Surrogate-model predictions for materials that may not exist

At the ML-HSE level, interstitial Te in Ge14Te8S9 (R3m) (remark: further charges may be stable) shows a (+1/0) thermodynamic transition level above the valence band edge of 0.31 eV.
At the ML-HSE level, Zr on Cd's site in MgCd2ZnSe4 (I-4) (remark: further charges may be stable) shows a (+1/0) thermodynamic transition level above the valence band edge of 2.12 eV.
At the ML-DD-RSH-CAM level, Bi vacancy in Sr2MgBi2 (Cmc21) (remark: further charges may be stable) shows a (+1/0) thermodynamic transition level above the valence band edge of 0.99 eV.
According to ML-r2SCAN with HSE06 band edges, S_F in orthorhombic KCaF₃ (Pnma, no. 62) (remark: further charges may be stable) has a (+1/0) thermodynamic transition level above the valence band edge of 3.48 eV.